Rb3CuMn2Cl9 (C2/m)
functional: ML-r2SCAN+U
hole mass: 1.39 m_e

Rb2CrH5 (P4/mmm)
functional: ML-r²SCAN
hole mass: 20.8 m_e

K3UPu2S6 (Cm)
functional: ML-r2SCAN+rVV10
hole mass: 4.1 m_e

Cs2MnSe2 (P42/m)
functional: ML-r2SCAN+rVV10
hole mass: 8.4 m_e

Cr3In8Ge3Se18S3 (P212121)
functional: ML-HSE06 with spin-orbit coupling where it matters, averaged at 300 K, over all directions
mean hole mass in HSE06: 4.4 mₑ

FeSiMoO6 (P42nm)
functional: ML-r2SCAN+U
hole mass: 6.0 m_e

LiCrGe2O6 pyroxene
functional: ML-r2SCAN+U
hole mass: 10.6 m_e

CaCu2Se2 (P-3m1)
functional: ML-r²SCAN
hole mass: 0.66 m_e

P3Sb2Te5 (I-43m)
functional: ML-r²SCAN
hole mass: 0.71 m_e

Na6In6Mo3As2Se11S4 (C2/m)
functional: ML-r2SCAN+rVV10
hole mass: 1.40 m_e

Pb5ZrTi4O15 (P4)
functional: ML-r2SCAN+rVV10
hole mass: 0.69 m_e

Ni3Mo2O9 (P21/m)
functional: ML-r²SCAN
hole mass: 7.9 m_e

AgNi2InTe4 (I-42m)
functional: ML-r2SCAN+rVV10
hole mass: 0.70 m_e

C16H11ClN2O4 (P-1)
functional: ML-r2SCAN+rVV10
hole mass: 9.1 m_e

NaTlCaLu4O8 (P2/c)
functional: ML-r²SCAN
hole mass: 1.45 m_e

Sb2IrC42Br28N3 (P1)
functional: ML-r2SCAN+rVV10
hole mass: 1.80 m_e

FrBiMnCl6 (P312)
functional: ML-r2SCAN+U+rVV10
hole mass: 15.6 m_e

BaPd2S4 (R-3)
functional: ML-r2SCAN+rVV10
hole mass: 2.87 m_e

Ta12MoO33 (C2)
functional: ML-r²SCAN
hole mass: 6.9 m_e

InGaAl2O6 (C2/c)
functional: ML-r2SCAN+rVV10
hole mass: 2.71 m_e

Ti6F20CoN2O12 (P-1)
functional: ML-r2SCAN+U+rVV10
hole mass: 39 m_e

Y2SnS5 (Imm2)
functional: ML-r²SCAN
hole mass: 1.03 m_e

K2CeGe6Se15 (Pm)
functional: ML-r²SCAN
hole mass: 2.81 m_e

CaAg2SnCl6 (R-3)
functional: ML-r2SCAN+rVV10
hole mass: 2.40 m_e

KTlCoBr4 (P21/m)
functional: ML-r2SCAN+U+rVV10
hole mass: 2.57 m_e

Cs4Co2PdF12 (I41/amd)
functional: ML-r2SCAN+U
hole mass: 22.7 m_e

Cs2NaAlP2 (Ibam)
functional: ML-r2SCAN+rVV10
hole mass: 1.47 m_e

RbClO4 (Cmcm)
functional: ML-r²SCAN
hole mass: 9.9 m_e

AsMnS2Cl (Pnma)
functional: ML-r²SCAN
hole mass: 2.96 m_e

Sr2SnS3 (Immm)
functional: ML-r2SCAN+rVV10
hole mass: 0.38 m_e

GeSi5 (Pbam)
functional: ML-r²SCAN
hole mass: 0.322 m_e

MgFeO2 (P-1)
functional: ML-r2SCAN+U
hole mass: 12.0 m_e